{"compound": "Bi4Ta12Hf4As2N3", "space_group": "P-3m1, #164", "method": "ML-DFT-r2SCAN", "bulk modulus B [GPa]": 111}